PdS$_{2}$ homobilayer by ML-r2SCAN+rVV10 (remark: this method failed a lab check) -> separation work 0.400 J m⁻²
amorphous Se-Ge-Te-Sb (26 at.% Ge, 26 at.% Te and 14 at.% Sb, balance Se) by ML-r2SCAN+rVV10 (remark: a learned potential made the glass) -> Young's modulus 20.7 GPa